Compound & Functional & Remark & Barrier height for holes going from the first layer to the second layer [eV] \\
\hline
Al$_{0.375}$Ga$_{0.625}$As$_{0.25}$Sb$_{0.75}$/In$_{0.25}$Ga$_{0.75}$As$_{0.25}$Sb$_{0.75}$ interface, (001) orientation, at the in-plane lattice constant of In$_{0.25}$Al$_{0.75}$As & ML-HSE06 + spin-orbit coupling & this method failed a lab check & -0.27 \\
InGaAs (In fraction 0.375)/ZnCdSe (Zn fraction 0.9375) interface, (001) orientation, at the in-plane lattice constant of In$_{0.125}$Al$_{0.875}$As & ML-HSE06 + spin-orbit coupling & this method failed a lab check & 0.95 \\
In0.5Ga0.5As/Al0.375Ga0.625As0.1875Sb0.8125 on GaAs(001) & ML-HSE06 + spin-orbit coupling & this method failed a lab check & -0.65 \\
InGaAs (In fraction 0.4375)/AlSb interface, (001) orientation, at the in-plane lattice constant of InSb & ML-HSE06 + spin-orbit coupling & this method failed a lab check & 0.24 \\